Approximate values from a learned model for real and hypothetical materials:

ML-r²SCAN+U on a learned potential's paths run on LiVSi2O6 clinopyroxene (space group C2/c, #15), migration of the vanadium vacancy, ion charge: 3, path: the easiest finished: migration barrier = 2.34 eV
ML-r²SCAN+rVV10 run on SrEu2Zn2Si6Ge4 (001) surface (space group P4/mmm, #123) finished: specific surface energy = 0.90 J/m²
ML-r²SCAN run on YPdGe (space group P21/c, #14) finished: elastic shear modulus = 45.5 GPa
ML-r²SCAN run on Ca2Ni2In (space group C2/c, #15) finished: ρ(300 K) = 26.5 micro-ohm cm
ML-r²SCAN run on HfTi3TaN5 (space group R3m, #160), neutral missing nitrogen atom (VN), N-rich finished: formation enthalpy = 2.25 eV
ML-r²SCAN+rVV10 with HSE06 band edges run on Fd-3m C(111) on I4/mmm CsAuCl3(001) finished: valence band offset (C relative to CsAuCl3) = -1.50 eV
ML-r²SCAN run on SmTh3Sn12 (space group P4/mmm) (remark: 4f levels left out) finished: predicted energy band gap = 0.00 eV
ML-r²SCAN run on SrHf2F10 (space group C2/c) finished: hole mass = 19.4 m₀
ML-r²SCAN+rVV10 run on Fm-3m LaSe(100) on Pnma HfSi(001) (remark: this method failed a lab check) finished: work of separation W_sep = 1.58 J/m²
ML-r²SCAN+rVV10 run on Pmc21 AlInN2(110) [wurtzite (10-10)] on P-3m1 CaZn2As2(10-11) (remark: this method failed a lab check) finished: work of separation W_sep = 1.29 J/m²
ML-r²SCAN+rVV10 with HSE06 band edges run on Mg-terminated KMgF3(001) (cubic perovskite structure) covered by Ag(111) finished: n-type Schottky barrier height = 4.71 eV
ML-r²SCAN+rVV10 run on amorphous Sb36Se36Te28 (remark: a learned potential made the glass) finished: E = 20.1 GPa